Surrogate-model predictions for possibly hypothetical materials (not simulated directly):

crystal & space group & system & functional & result \\
\hline
GaIn₃Li₃KS₈ & P6₃/mmc & at 300 K & ML-r2SCAN meta-GGA & isotopically pure lattice thermal conductivity 2.4 W/mK \\
Be₁₅MgO₁₆ & R3m & temperature: 300 & ML-r2SCAN meta-GGA & isotope-pure κ_ph at T = 300 K, averaged over directions (BTE, r2SCAN) 89 W/mK \\
YRhF6 & R-3 & at 300 K & ML-r2SCAN meta-GGA & isotopically pure lattice thermal conductivity 3.2 W/mK \\
Y₃AsSe₃ & Pm-3m & temperature: 300 & ML-r2SCAN+rVV10 & isotope-pure κ_ph at T = 300 K, averaged over directions (BTE, r2SCAN) 7 W/mK \\
NiY10O16 & R3m & at 300 K & ML-r2SCAN meta-GGA & isotopically pure lattice thermal conductivity 5 W/mK \\
InNb₇ThP₂O₂₆ & Pc & at 300 K & ML-r2SCAN meta-GGA & isotopically pure lattice thermal conductivity 1.5 W/mK \\
LuMoO4Cl & P-1 & at 300 K & ML-r2SCAN meta-GGA & isotopically pure lattice thermal conductivity 2.2 W/mK \\
ordered MgSe₀.₇₅S₀.₂₅ & P-1 & - & ML-r2SCAN+D4 & isotope-pure κ_ph at T = 300 K, averaged over directions (BTE, r2SCAN) 4 W/mK \\
Sn₃MgCa₃Cs₄Te₁₃ & Pc & - & ML-r2SCAN+rVV10 & isotope-pure κ_ph at T = 300 K, averaged over directions (BTE, r2SCAN) 0.28 W/mK \\
V₃ScO₉ & P2₁/m & - & ML-r2SCAN meta-GGA & isotope-pure κ_ph at T = 300 K, averaged over directions (BTE, r2SCAN) 3 W/mK \\
TiFeInNiO₆ & Pc & at 300 K & ML-r2SCAN+U & isotopically pure lattice thermal conductivity 5 W/mK \\
Na₂Sr₅O₈ & I4/mmm & - & ML-r2SCAN meta-GGA & isotope-pure κ_ph at T = 300 K, averaged over directions (BTE, r2SCAN) 3.2 W/mK \\